Approximate values from a learned model (not calculations).

Compound & Method & γ$_{int}$ [J/m^2] \\
\hline
YB2 on AlP(110) & ML-DFT-r2SCAN & 0.79 \\
ErS on an InAlP$_2$ (001) substrate & ML-DFT-r2SCAN & 0.06 \\